Estimates from a network trained on simulations for possibly hypothetical materials (not simulated directly)

We ran ML-r²SCAN on a (110)-oriented Ni2Sc2Ti surface (space group P4/mbm) and found that its work function φ is 3.46 eV. We ran ML-r2SCAN+rVV10 on In2LiO4U (space group I-4) and found that its isotope-pure κ_ph at T = 300 K, averaged over directions (BTE, r2SCAN) is 2.76 W/(m K). We ran ML-r2SCAN+rVV10 with HSE06 band edges on hexagonal Ti2AlC (0001) on a tetragonal CuGaTe2 (110) substrate (remark: this method failed a lab check) and found that its Schottky barrier to the conduction band is 0.47 eV. When a (010)-oriented Cl5IrSn surface (space group Pc) is calculated with ML-r²SCAN, the ionization potential (IP) is 6.75 eV. We ran ML-r²SCAN on Ca2F2Np2O8Si (space group I41/amd) and found that its ion-clamped dielectric constant is 3.69. When non-crystalline Sn0.56Ga0.29Y0.15O1.78 is calculated with ML-r2SCAN+rVV10 (remark: a learned potential made the glass), the formation energy is -2.10 eV/atom. We ran ML-r²SCAN on CaNi in contact with Al2O3, interfacial oxygen 2 nm⁻² (remark: a learned potential made the glass) and found that its ideal work of separation with unrelaxed surfaces is 2.41 J/m^2. When non-crystalline Sb35Se48Si17 is calculated with ML-HSE (remark: a learned potential made the glass), the estimated electronic band gap ignoring tail states is 1.90 eV. We ran ML-r2SCAN+rVV10 on La2Ag2As3 (space group C2/m) and found that its isotope-pure κ_ph at T = 300 K, averaged over directions (BTE, r2SCAN) is 1.81 W/(m K). We ran ML-r2SCAN+U on the (121) surface of CrSiO3 (space group Pnma) and found that its ionization potential (IP) is 5.10 eV. We ran ML-HSE on non-crystalline Mg0.46Si0.3Al0.24O1.42 (remark: a learned potential made the glass) and found that its estimated band gap including tail states is 5.19 eV. We ran ML-r2SCAN with hybrid band edges on Zr0.9Be0.1O1.9 on InP (remark: a learned potential made the glass; this method failed a lab check) and found that its conduction band offset (insulator relative to the semiconductor) is 2.15 eV. When a (110)-oriented body-centered cubic germanium surface (space group Im-3m) is calculated with ML-r²SCAN, the work function φ is 4.68 eV. When AgK3O18Si6Sn2 (space group Pc) is calculated with ML-r²SCAN (remark: without LO-TO splitting), the top zone-centre optical mode is 1143 cm^-1. We ran ML-HSE06+SOC on the Si0.09375Ge0.90625–AlP0.8125Sb0.1875 heterointerface, strained to In0.1875Al0.8125As (001) (remark: this method failed a lab check) and found that its E_v(first layer) - E_v(second layer) is 0.99 eV. We ran ML-r2SCAN with HSE06's shift on amorphous Nb57Hf43 oxynitride with 95% N (remark: a learned potential made the glass; this method failed a lab check) and found that its estimated E_g (Tauc) is 2.73 eV. When Sb (0001) on a LiCl (110) (rock salt type) substrate is calculated with ML-r2SCAN+rVV10 (remark: this method failed a lab check), the work of separation is 0.22 J/m^2. When an As-for-Ge substitution in ZnGeP2 (ZGP) (space group I-42d) is calculated with an ML model of the study of a defect (r2SCAN, against HSE06's band edges) (remark: further charges may be stable), the mid-gap defect formation energy in the most favourable chemical-potential limit is 1.16 eV. When As34Ca28K2Si3Sn8 (space group P-1) (at 300 K) is calculated with ML-r²SCAN, the isotopically pure κ_ph is 0.93 W/(m K). We ran ML-r2SCAN with HSE06 band edges on an Al-for-Ge substitution in Cu2ZnGeS4 (CZGS) (space group I-42m) (remark: further charges may be stable) and found that its (0/+1) defect level above the top of the valence band is 0.01 eV. When a hexagonal Hf3Al3C5 (0001)/trigonal CaIr2P2 (0001) stack is calculated with ML-r2SCAN+rVV10 (remark: this method failed a lab check), the work of separation is 2.90 J/m^2. We ran ML-r²SCAN on a (100)-oriented CaO11Si5 surface (space group P21/c) and found that its ionization potential (IP) is 6.97 eV. We ran ML-r²SCAN on the Zr–Ni antisite pair in Ni2ZnZr8 (space group C2/m) (charge: 0) and found that its ΔE for site exchange of a nearby atom pair is 1.50 eV. When the In0.125Ga0.875As0.5625P0.4375–Al0.75Ga0.25As0.875P0.125 heterointerface, strained to In0.3125Ga0.6875As (001) is calculated with ML-HSE06+SOC (remark: this method failed a lab check), the E_c(second layer) - E_c(first layer) is 0.19 eV.